Estimated by a model fitted to DFT

orthorhombic AlGaN2(010) [wurtzite (10-10)] with an orthorhombic Pd7Se4(110) overlayer
functional: ML-predicted r2SCAN+rVV10
remark: this method failed a lab check: work of separation
work of separation per unit area: 1.67 J/m2

hexagonal nickel antimonide (0001) with a tetragonal yttrium disilicide (001) overlayer
functional: ML-predicted r2SCAN+rVV10
work of separation per unit area: 3.25 J/m2

fcc actinium(100) with a cubic Co2MnSi(111) overlayer
functional: ML-predicted r2SCAN+rVV10
work of separation per unit area: 3.13 J/m2

Pm-3m YMg(110) on Fm-3m KF(100)
functional: ML-predicted r2SCAN+rVV10
remark: this method failed a lab check: work of separation
work of separation per unit area: 0.49 J/m2

R-3m PdCoO2(01-12) on F-43m InSb(110)
functional: ML-predicted r2SCAN+rVV10
remark: this method failed a lab check: work of separation
work of separation per unit area: 0.95 J/m2

tetragonal gold(I) iodide (001) with a CsCl-type SmRh(100) overlayer
functional: ML-predicted r2SCAN+rVV10
remark: this method failed a lab check: work of separation
work of separation per unit area: 1.55 J/m2

rhombohedral diyttrium carbide (0001) with a tetragonal niobium arsenide (101) overlayer
functional: ML-predicted r2SCAN+rVV10
work of separation per unit area: 3.42 J/m2

orthorhombic Ba3P4(100) with a cubic niobium monoxide (100) overlayer
functional: ML-predicted r2SCAN+rVV10
remark: this method failed a lab check: work of separation
work of separation per unit area: 2.83 J/m2

cubic barium fluoride (111) with a WC-type molybdenum phosphide (10-10) overlayer
functional: ML-predicted r2SCAN+rVV10
remark: this method failed a lab check: work of separation
work of separation per unit area: 0.44 J/m2

orthorhombic phosphorus pentoxide (100) with a monoclinic tantalum diantimonide (20-1) overlayer
functional: ML-predicted r2SCAN+rVV10
remark: this method failed a lab check: work of separation
work of separation per unit area: 0.14 J/m2

tetragonal Ti5Si4(100) with a tetragonal niobium arsenide (101) overlayer
functional: ML-predicted r2SCAN+rVV10
work of separation per unit area: 3.43 J/m2

cubic lithium telluride (111) with a cubic MgAu(111) overlayer
functional: ML-predicted r2SCAN+rVV10
remark: this method failed a lab check: work of separation
work of separation per unit area: 0.94 J/m2

cubic YPd3(100) with a δ-Ni2Si(100) overlayer
functional: ML-predicted r2SCAN+rVV10
work of separation per unit area: 3.7 J/m2

cubic potassium chloride (100) with a tetragonal Zr9S2(001) overlayer
functional: ML-predicted r2SCAN+rVV10
remark: this method failed a lab check: work of separation
work of separation per unit area: 0.6 J/m2

hexagonal zirconium(10-11) with a rhombohedral Bi4Se3(0001) overlayer
functional: ML-predicted r2SCAN+rVV10
work of separation per unit area: 3.09 J/m2

R-3 CaPtF6(01-12) on Pnna BiTaO4(010)
functional: ML-predicted r2SCAN+rVV10
work of separation per unit area: 0.28 J/m2

marcasite-type copper diselenide (001) with an orthorhombic zirconium pentatelluride (021) overlayer
functional: ML-predicted r2SCAN+rVV10
work of separation per unit area: 0.27 J/m2

P63/mmc AuSn(10-10) on P63/m Nb3Se4(11-20)
functional: ML-predicted r2SCAN+rVV10
work of separation per unit area: 0.7 J/m2

rhombohedral chromium tribromide (0001) with a hexagonal rhenium(0001) overlayer
functional: ML-predicted r2SCAN+rVV10
remark: this method failed a lab check: work of separation
work of separation per unit area: 0.46 J/m2

tetragonal Ti4O5(100) with a hexagonal strontium(10-11) overlayer
functional: ML-predicted r2SCAN+rVV10
work of separation per unit area: 1.47 J/m2

Hf(0001) on Re-ended ReB2(0001) (rhenium diboride structure)
functional: ML-predicted r2SCAN+rVV10
remark: this method has passed no lab check, and failed one on pairs that react
interface separation energy: 5.08 J/m2

Cu3Au(111)/sodium chloride (001) interface
functional: ML-predicted r2SCAN+rVV10
remark: this method failed a lab check: a work of adhesion's change between two substrates
interface separation energy: 0.44 J/m2

monoclinic bismuth oxide (010) with a trigonal tantalum hemicarbide (01-11) overlayer
functional: ML-predicted r2SCAN+rVV10
remark: this method failed a lab check: work of separation
work of separation per unit area: 1.56 J/m2

rhenium(0001)/B-terminated vanadium diboride (0001) interface
functional: ML-predicted r2SCAN+rVV10
remark: this method has passed no lab check, and failed one on pairs that react
interface separation energy: 4.88 J/m2